Estimates, from a fitted model

MgGe<sub>2</sub>O<sub>5</sub> shows an ML-estimated Young's modulus of around 214 GPa.
Ni2Ge has a room-temperature ML-estimated Young's modulus of 137 GPa.